Estimates from a network trained on simulations for known or invented materials (not simulated directly).

When the barium europium fluoride Ba₂EuF₆ [Cmce, No. 64] is calculated with ML-r2SCAN, the Debye temperature from the first moment of the phonon density of states is 354 K.
We ran ML-r2SCAN on the calcium cadmium sulfide CaCdS₂ [P4̄m2, No. 115] and found that its Debye temperature from the first moment of the phonon density of states is 347 K.
We ran ML-r2SCAN+rVV10 on Ba₄BiSbTe [I2₁2₁2₁, No. 24] and found that its Debye temperature from the first moment of the phonon density of states is 145 K.
We ran ML-r2SCAN on Ag2HgGeSeS3 [Cm] and found that its Debye temperature from the first moment of the phonon density of states is 305 K.
When the scandium aluminum ruthenium carbide Sc₆AlRuC₄ [P4mm, No. 99] is calculated with ML-r2SCAN, the Debye temperature from the first moment of the phonon density of states is 606 K.
We ran ML-r2SCAN on the rhodium tantalum sulfide RhTaS₄ [I4₁md, No. 109] and found that its Debye temperature from the first moment of the phonon density of states is 476 K.
When the silver zinc aluminum antimonide AgZn₂AlSb₄ [I4̄, No. 82] is calculated with ML-r2SCAN, the Debye temperature from the first moment of the phonon density of states is 258 K.
When MgBeZn₂Si₄P₈ [P1̄, No. 2] is calculated with ML-r2SCAN, the Debye temperature from the first moment of the phonon density of states is 590 K.
When LaV₄InBi₂O₁₆ [P1̄, No. 2] is calculated with ML-r2SCAN, the Debye temperature from the first moment of the phonon density of states is 699 K.
We ran ML-r2SCAN on SrInAlS4 [P-1] and found that its Debye temperature from the first moment of the phonon density of states is 410 K.
We ran ML-r2SCAN on Th₂B₂Ge₃ [Pnnm, No. 58] and found that its Debye temperature from the first moment of the phonon density of states is 458 K.
When the lithium lanthanum yttrium selenide Li₃LaY₂Se₆ [C2/m, No. 12] is calculated with ML-r2SCAN, the Debye temperature from the first moment of the phonon density of states is 275 K.
When Zn3H4C3N7Cl [P4/nmm] is calculated with ML-r2SCAN+rVV10, the Debye temperature from the first moment of the phonon density of states is 1493 K.
We ran ML-r2SCAN on gadolinium orthogallate [Pnma, No. 62] and found that its Debye temperature from the first moment of the phonon density of states is 636 K.
We ran ML-r2SCAN+rVV10 on K3AsSe3 [P213] and found that its Debye temperature from the first moment of the phonon density of states is 224 K.
We ran ML-r2SCAN on SnGeAsP [P2₁, No. 4] and found that its Debye temperature from the first moment of the phonon density of states is 349 K.
When YCoIO₆ [P3̄1c, No. 163] is calculated with ML-r2SCAN+U, the Debye temperature from the first moment of the phonon density of states is 729 K.
When Lu₂Co(SO₄)₂(TeO₃)₂ [P1̄, No. 2] is calculated with ML-r2SCAN+U, the Debye temperature from the first moment of the phonon density of states is 818 K.
We ran ML-r2SCAN on YAs2P3 [P21/m] and found that its Debye temperature from the first moment of the phonon density of states is 428 K.
When the manganese molybdenum fluoride MnMo₂F₁₂ [Pc, No. 7] is calculated with ML-r2SCAN+U, the Debye temperature from the first moment of the phonon density of states is 565 K.
When the terbium scandium oxide Tb₄Sc₂O₉ [P2₁/c, No. 14] is calculated with ML-r2SCAN, the Debye temperature from the first moment of the phonon density of states is 618 K.
We ran ML-r2SCAN on La2CuSeF6 [P4/mmm] and found that its Debye temperature from the first moment of the phonon density of states is 395 K.
We ran ML-r2SCAN on TlGa(CrO₄)₂ [C2/m, No. 12] and found that its Debye temperature from the first moment of the phonon density of states is 753 K.
We ran ML-r2SCAN+rVV10 on CdGaInTeSe3 [P1] and found that its Debye temperature from the first moment of the phonon density of states is 256 K.
We ran ML-r2SCAN on LuZn2TaN4 [Pmn21] and found that its Debye temperature from the first moment of the phonon density of states is 662 K.
When the tin fluoride SnF₃ [C2/c, No. 15] is calculated with ML-r2SCAN+U+rVV10, the Debye temperature from the first moment of the phonon density of states is 479 K.
When the scandium platinum silicide ScPt₂Si [Fm3̄m, No. 225] is calculated with ML-r2SCAN, the Debye temperature from the first moment of the phonon density of states is 291 K.
When V2Os6C [P-3m1] is calculated with ML-r2SCAN, the Debye temperature from the first moment of the phonon density of states is 435 K.
When FeGeOSe [Pca2₁, No. 29] is calculated with ML-r2SCAN, the Debye temperature from the first moment of the phonon density of states is 395 K.
When Sr₂Zn(GaO₃)₂ [C2/m, No. 12] is calculated with ML-r2SCAN+U, the Debye temperature from the first moment of the phonon density of states is 592 K.
When In8S [Pn-3m] is calculated with ML-r2SCAN, the Debye temperature from the first moment of the phonon density of states is 159 K.
When TeAs [I41md] is calculated with ML-r2SCAN, the Debye temperature from the first moment of the phonon density of states is 218 K.